Surrogate-model predictions

Crystal; Space group; Case; Theory; Remark; Result
h-boron nitride; P6_3/mmc; Mg_B–C_N complex; surrogate HSE06 hybrid DFT; -; Eb (energy released on pairing) for Fermi level at the valence band maximum 1.68 eV
monoclinic hafnium oxide; -; Mg_Hf–Fe_Hf complex; estimated HSE06 hybrid DFT; shallow levels aren't counted; ε(0/-1) − Ev 1.13 eV
HZO (HfZrO4); Pc; Y_Zr–Sb_Zr complex, ordered mixed crystal; ML-predicted HSE06 hybrid DFT; shallow levels aren't counted; ε(-2/-3) − Ev 5.44 eV
beta-silicon nitride; -; Si_i–O_i complex; estimated HSE06 hybrid DFT; shallow levels aren't counted; ε(+2/0) − Ev 1.29 eV